Machine-learning estimates, not calculations

theta-Al2O3 (C2/m), missing O atom beside substitutional Fe on the Al sublattice; ML-estimated HSE06 (remark: shallow levels aren't counted); ε(-1/-2) − E_V: 6.21 eV
beta-Ga2O3 (C2/m), extra Ga atom between lattice sites as a nearest neighbour of one Na atom in place of a host Ga atom; ML-HSE06 (remark: shallow levels aren't counted); location of ε(+2/+1) above the valence band edge: 0.63 eV
baddeleyite-type HfO2, hydrogen atom at an interstitial site beside arsenic in place of one oxygen atom; ML-predicted HSE06 (remark: shallow levels aren't counted); +2/0 charge-state transition energy above the VBM: 2.19 eV
wurtzite GaN, Fe at an interstitial site directly beside Cl occupying one N site; ML-predicted HSE06 (remark: shallow levels aren't counted); +3/+2 level relative to the VBM: 1.37 eV
4H-SiC, Mg on Si's site next to Si on C's site; ML-HSE06 (remark: shallow levels aren't counted); 0/-1 thermodynamic level (from VBM): 1.39 eV